These notes report only estimates from a machine-learned model of what the named methods would give, not calculations or measurements. Some random noise has been added.

Based on surrogate HSE06, the binding energy (positive if they attract) (between neutral defects) for In on Ge's site next to interstitial O in zinc-blende SiGe (F-43m, an ordered alloy) is estimated at 0.5 eV.
[surrogate HSE06] The E<sub>b</sub> (neutral defects, energy cost of separating the pair) for interstitial Co next to interstitial Sc in diamond cubic Si (Fd-3m) is 1.65 eV.
Our surrogate HSE06 estimate of the binding energy of the complex (> 0 is attractive) for neutral pair from neutral constituents for a vacancy of O next to Be on Zn's site in InGaZnO4 (P2/m, an ordered alloy) is about 0.3 eV.
Next is one Mo atom in an interstitial position at the buried interface of AuSn-covered Si (100) (remark: an idealized interface), where surrogate r²SCAN puts the segregation energy (final minus initial energy as the dopant leaves the semiconductor interior for the best interface site) at about -1.9 eV.
With the surrogate HSE06 functional, the binding energy (positive if they attract) (between neutral defects) for a complex of Al-site P and an O monovacancy (PAl–VO) in θ-Al2O3 (No. 12) works out to 0.28 eV.
Entry for a single C interstitial in the interfacial region of Yb3Si5 (AlB2 type with ordered vacancies)/Ge (100) (remark: an idealized interface): surrogate r²SCAN dopant segregation energy (best interface site relative to the semiconductor interior, negative if the interface is preferred) = -1.69 eV.
The surrogate r²SCAN data give the work of adhesion (energy per area to part the interface into relaxed surfaces, leaving the impurity where the energy is lower) for Ag (111) deposited over 1.7 atoms/nm² of C on Ru-terminated RuSi (111) (caesium chloride type) (remark: not checked against measurements) as 1.95 J m-2.
Here the solute segregation energy (energy with the dopant at its preferred interface site less that with it in the semiconductor) for the Rh/Si (100) interface with the P_Si substitutional defect (remark: an idealized interface) is given by surrogate r²SCAN as -1.0 eV.
In the case of the palladium–ruthenium complex (Pd_Ge–Ru_i) in zinc blende Si0.5Ge0.5 (ordered arrangement of the alloy atoms), the E_bind for neutral defects (positive means attraction) from surrogate HSE06 is 1.7 eV.
The binding energy (positive if they attract) (between neutral defects) that surrogate HSE06 assigns to the H_Si–Feᵢ complex in zinc-blende SiGe (modeled as an ordered alloy) is about 2.83 eV.
Going by surrogate r²SCAN, the interfacial segregation energy for Sn substituting for Si at the boundary between Si (110) and a film of Ru (remark: an idealized interface) should be about -0.36 eV.
Estimated solute segregation energy (energy with the dopant at its preferred interface site less that with it in the semiconductor) for a single Au interstitial at the boundary between Si (111) and a film of Zr2Si (remark: an idealized interface) (surrogate r²SCAN): -2.5 eV.
Property: binding energy (positive if they attract) (between neutral defects); system: Fe on Mg's site next to interstitial Zr in MgO (Fm-3m); surrogate HSE06 value: 5.81 eV.
Using surrogate r²SCAN, we find that the segregation energy per atom (most stable interface position minus a position inside the semiconductor) for the HfGe/Si (110) interface with P on the Si sublattice (remark: an idealized interface) is about -1.19 eV.
Here the Eb (positive if bound) for neutral defects for Sc on Si's site next to interstitial Ag in zinc-blende SiGe (F-43m, an ordered alloy) is given by surrogate HSE06 as 1.7 eV.
